These calculated values have been blurred a little, so none is exact.

The E_mig for 3D diffusion for diffusion of interstitial silicon in zinc blende BAs (net charge 0), according to approximate hybrid DFT (HSE06), is 2.42 eV.
At the approximate DFT (r2SCAN) level, the unrelaxed work of separation for Ru3Ir on amorphous SiO2 (remark: a learned potential made the glass) is 0.99 J m-2.
If you need the (2−/0) CTL above the VBM for B on Si's site next to Mg on Si's site in beta-Si3N4 (P63/m), approximate DFT (r2SCAN) gives 0.3 eV.
Result for the interface of GaAs with AlAsP (P fraction 0.4375) on GaAs(110), approximate HSE06+SOC level, conduction-band edge of AlAs₀.₅₆₂₅P₀.₄₃₇₅ above that of GaAs: -0.2 eV.
For interstitial oxygen at the interface of Si₀.₅Ge₀.₅ grown on (001)-oriented germanium (0.78 x 10^14 cm^-2) (remark: the alloy is an ordered stand-in), the interfacial segregation energy (Ge bulk reference) expected from approximate DFT (r2SCAN) is -1.8 eV.
If approximate DFT (r2SCAN) is used for substitutional Al on Ge or Si sites at the Si₀.₅Ge₀.₅/Si(001) interface (1.69 x 10^14 cm^-2) (remark: the alloy is an ordered stand-in), the resulting site energy w.r.t. the main interface site (substitutional, 1st Si atomic layer) is about 0.2 eV.
This section concerns the Σ11(113) boundary of rhodium with C solute in interstice 1, whose segregation energy per defect in approximate DFT (r2SCAN) is -0.57 eV.
System: the NbB/4H-SiC(0001) interface (remark: this method failed its lab check); functional: approximate r²SCAN with HSE06 band edges; p-type Schottky barrier height: about 1.6 eV.
